Estimated by a model fitted to DFT

alpha-Al2O3, interstitial Co next to interstitial Cu
functional: surrogate HSE06
binding energy for Co_i(-1) + Cu_i(-1) → Co_i–Cu_i(-2): 0.81 eV

4H-SiC, Be on Si's site next to Bi on Si's site
functional: ML-HSE06
binding energy (positive if they attract) (Be_Si(-2) + Bi_Si(+1) → Be_Si–Bi_Si(-1)): 1.25 eV